Within ML-r2SCAN+rVV10, the (30-2) surface of Ta2NiO4Se2 (Pm) is found to have a surface energy of 0.78 J/m².